Values estimated by a neural network

Task: estimate the ML-HSE06 result for the cesium potassium bismuth chloride Cs₂KBiCl₆ [#14].
Answer: predicted Eg 5.04 eV

Q: What does ML-HSE06 give for the potassium strontium iridium oxide KSr₂IrO₄ [#164]?
A: The predicted Eg is 2.77 eV.

Task: estimate the ML-HSE06 result for the manganese zirconium telluride Mn₂ZrTe₄ [#12].
Answer: predicted Eg 0.04 eV

Task: estimate the ML-HSE06 result for La₃CO₂ [#71].
Answer: predicted Eg 0.00 eV

Q: What does ML-HSEsol give for MgAl₂GeP₄ [#65]?
A: The predicted Eg is 0.27 eV.

Task: estimate the ML-HSE06 result for the potassium manganese chloride KMn₃Cl₈ [#12].
Answer: predicted Eg 0.21 eV

Q: What does ML-HSE06 give for K₂Rb₃Sr₁₀N₅F₁₀ [#1]?
A: The predicted Eg is 2.08 eV.

Task: estimate the ML-HSE06 result for PrEu2RuSe6 [P21/c] (remark: 4f levels left out).
Answer: predicted Eg 0.00 eV

Task: estimate the ML-HSE06 result for LiIn₂AgSn₂Bi₂ [#123].
Answer: predicted Eg 0.00 eV

Q: What does ML-DD-r²SCANH with spin-orbit coupling give for Na4SnCl6 [P-1]?
A: The predicted Eg is 5.33 eV.

Task: estimate the ML model of an optimally tuned hybrid with spin-orbit coupling result for SrNaCuGeS4 [I-4].
Answer: predicted Eg 3.17 eV

Q: What does ML-G0W0 with spin-orbit coupling give for the strontium calcium cobalt oxide Sr₉Ca₁₇CoO₂₇ [#160]?
A: The predicted Eg is 4.51 eV.